Task: estimate the ML-r2SCAN meta-GGA result for Y8Be3Si3B(001) surface (P2/m, #10).
Answer: work function φ 2.89 eV

Task: estimate the ML-HSE06 hybrid DFT result for glassy Al2O3-SiO2-Sc2O3 (36.2 mol% Al2O3 and 8.7 mol% Sc2O3, balance SiO2) (remark: a learned potential made the glass).
Answer: predicted energy gap including band tails 5.59 eV

Q: What does ML-r2SCAN with hybrid band edges give for amorphous Sr0.6La0.4O0.87N0.22 on top of GaN (remark: a learned potential made the glass; this method failed a lab check)?
A: The barrier height for electrons going from GaN to Sr0.6La0.4O0.87N0.22 is 0.38 eV.

Q: What does ML-r2SCAN+rVV10 with HSE06 band edges give for a LiBr(100) (Fm-3m)/SiC(100) (F-43m) heterostructure?
A: The barrier height for holes going from LiBr to SiC is -2.01 eV.

Q: What does ML-r2SCAN+rVV10 with HSE06 band edges give for a film of Ac(111) (Fm-3m) on MnTe(10-10) (P6_3/mmc) (remark: this method failed a lab check)?
A: The Ec − EF at the interface is 0.45 eV.

Task: estimate the ML model of a dielectric-dependent hybrid+SOC result for β-AlGaO3/β-In0.25Ga1.75O3 on β-Al0.25Ga1.75O3(−201) (remark: this method failed a lab check).
Answer: barrier height for holes going from β-AlGaO3 to β-In0.25Ga1.75O3 -0.33 eV

Task: estimate the ML-r2SCAN+rVV10 result for glassy Si0.76B0.24O1.32N0.37 (remark: a learned potential made the glass).
Answer: energy of formation -2.38 eV/atom

Q: What does ML-HSE06 hybrid DFT give for LaSi3O2 (P-3m1, #164)?
A: The clamped-ion dielectric permittivity ε(∞) is 7.42.

Task: estimate the ML-HSE06+SOC result for Al0.8125Ga0.1875As/Zn0.375Mg0.625Se0.75Te0.25 on GaAs(001) (remark: this method failed a lab check).
Answer: barrier height for electrons going from Al0.8125Ga0.1875As to Zn0.375Mg0.625Se0.75Te0.25 -0.03 eV

Task: estimate the ML-HSE06 hybrid DFT result for Li2ScAlV4O14 (P2_1, #4).
Answer: clamped-ion dielectric permittivity ε(∞) 3.39

Q: What does ML-r2SCAN meta-GGA give for sodium manganese indium sulfide (NaMn3InS5) (Imm2, #44)?
A: The rigidity modulus is 16.3 GPa.

Q: What does ML-HSE06+SOC give for a Zn0.5625Cd0.4375S0.625Se0.375/Al0.75In0.25P heterostructure, coherently strained to (110)-oriented In0.125Ga0.875P (remark: this method failed a lab check)?
A: The barrier height for electrons going from Zn0.5625Cd0.4375S0.625Se0.375 to In0.25Al0.75P is 0.13 eV.

Q: What does ML-r2SCAN+rVV10 give for a film of V6C5(0001) (P3_112) on SiO2(10-10) (P3_221), lattice match 2 (remark: this method failed a lab check)?
A: The interfacial work of separation is 3.09 J m-2.

Task: estimate the ML-r2SCAN+rVV10 result for glassy HfO2-Ta2O5-TiO2 (21.2 mol% Ta2O5 and 15.8 mol% TiO2, balance HfO2) (remark: a learned potential made the glass).
Answer: energy of formation -3.42 eV/atom

Q: What does ML-r2SCAN meta-GGA give for amorphous SiO2/HfO2 with an oxide layer of 50% Na and 50% Mg (remark: a learned potential made the glass; this method failed a lab check; the HfO2 is largely crystalline)?
A: The Vth shift is -1.061 V.

Q: What does ML-r2SCAN with HSE06's shift give for amorphous As26Ga12Se62 (remark: a learned potential made the glass; this method failed a lab check)?
A: The predicted Tauc-plot optical bandgap is 1.51 eV.